These calculated values have been blurred a little, so none is exact.

We consider a film of P4/nmm PaAs2(101) on R-3m La2GeI2(0001) (remark: this method failed a lab check: work of separation), for which the approximate r2SCAN+rVV10 work of separation per unit area is 0.1 J m⁻².
The approximate r2SCAN+rVV10 work of separation per unit area for a film of Pnma MoO3(100) on Fm-3m HoN(100) is 1.39 J m⁻².
Method: approximate r2SCAN+rVV10; property: interface separation energy; structure: K-terminated KMgF3(001) with an Au(001) overlayer (remark: this method failed a lab check: a work of adhesion's change between two substrates); value: about 0.40 J m⁻².
According to approximate r2SCAN+rVV10, the work of separation per unit area for a film of P21/c Mg3P2O8(011) on P63/mmc K3P(10-10) equals 0.02 J m⁻².
The approximate r2SCAN+rVV10 number for the work of separation per unit area of Im-3m Ta(110) on I-42d CuGaS2(101) (remark: this method failed a lab check: work of separation) is about 2.66 J m⁻².
This section concerns a film of Pm-3n V3Si(100) on I4/mcm CuAl2(101), whose work of separation per unit area in approximate r2SCAN+rVV10 is about 3.7 J m⁻².
The value we adopt for the approximate r2SCAN+rVV10 interface separation energy of Pt2Si(100) with a Fe(110) overlayer is 4.1 J m⁻².
